These calculated values have been blurred a little, so none is exact.

When monolayer PdS<sub>2</sub> stacked on monolayer WSe<sub>2</sub> (remark: this method failed a lab check: barrier for holes) is treated with approximate r2SCAN+rVV10 with HSE06 band edges, the valence band offset ΔE<sub>v</sub> (positive if lower in PdS<sub>2</sub>) is about 0.7 eV.
For reference, the approximate HSE06 hybrid DFT pair binding energy for neutral defects (isolated defects minus complex) for the complex formed by a nitrogen-site vacancy and silicon replacing boron (V<sub>N</sub>–Si<sub>B</sub>) in hexagonal boron nitride (remark: Si_B–v_N(0) has rearranged away from the named sites) is 4.29 eV.
Turning to Hf on In's site next to Hf on In's site in bixbyite In2O3 (Ia-3), the approximate HSE06 hybrid DFT pair binding energy for neutral defects (isolated defects minus complex) amounts to -0.27 eV.
We report the approximate r2SCAN meta-GGA metastable charge-state transition level (1-/2-) referenced to the VBM for Al on Zr's site next to Ge on Zr's site in monoclinic ZrO2 (P21/c) as about 3.3 eV.
For the complex formed by scandium replacing hafnium and fluorine replacing oxygen (Sc<sub>Hf</sub>–F<sub>O</sub>) in o-hafnium oxide (Pca2<sub>1</sub>), the metastable charge-state transition level (1-/2-) under the CBM expected from approximate HSE06 hybrid DFT is about 1.02 eV.
The short answer is that the approximate r2SCAN meta-GGA interstitial site energy in the bulk-like region of Si<sub>0.5</sub>Ge<sub>0.5</sub>, referenced to the main interfacial site for substitutional S on Ge or Si sites at the Si<sub>0.5</sub>Ge<sub>0.5</sub>/Ge(001) interface (2D concentration of 1.55×10¹⁴ atoms per cm²) (remark: the alloy is an ordered stand-in) is -0.1 eV.
